Machine-learning estimates.

We ran ML-DFT (r2SCAN) on B2Zn4ThO4S5 (space group I-4m2, tetragonal) and found that its estimated band gap is 2.77 eV. We ran ML-DFT (r2SCAN) on the (0001) Th8Al9Ga3Si16 surface (space group R-3m, rhombohedral) and found that its work function is 4.26 eV. We ran ML-DFT (r2SCAN) on amorphous zinc tin magnesium oxide (Zn0.61Sn0.23Mg0.16O1.23) (remark: a learned potential made the glass) and found that its static dielectric constant is 13.3. When C28H26Mn2N4O10 (space group P-1, triclinic) is calculated with ML-hybrid DFT (HSE06), the estimated band gap is 3.08 eV. We ran ML-r2SCAN+rVV10 with HSE06 band edges on a NiSi2(111) contact to 1L-BiOI (remark: this method failed a lab check) and found that its electron barrier is -0.25 eV. When NbCr15Si64 (space group C2) is calculated with ML-DFT (r2SCAN), the bulk modulus is 140 GPa. When CdTi3O7 (space group P2_1/m, monoclinic) is calculated with ML-DFT (r2SCAN), the mean linear thermal expansion at 300 K is 6.8 ppm/K. We ran ML-DFT (r2SCAN) on Ti3VRh2 (space group P4/mmm) and found that its bulk modulus is 172 GPa. We ran ML-r2SCAN+rVV10 on the Sn(100)/corundum-type In2O3(0001) interface (remark: this method failed a lab check) and found that its work of separation is 1.02 J/m². When interstitial B (B_i) in Li2TaNbO4 (space group Amm2, orthorhombic) is calculated with an ML model of the study of a defect (r2SCAN+rVV10, against HSE06's band edges) (remark: further charges may be stable), the defect's formation energy in mid-gap, under the growth that favours it is 5.39 eV. When the (101) CsAu2Pt2 surface (space group P2_1/m, monoclinic) is calculated with ML-r2SCAN+rVV10, the surface energy is 0.81 J/m2. When amorphous indium aluminum tin oxide (In0.65Al0.18Sn0.17O1.585) is calculated with ML-DFT (r2SCAN) (remark: a learned potential made the glass), the static dielectric constant is 14.8.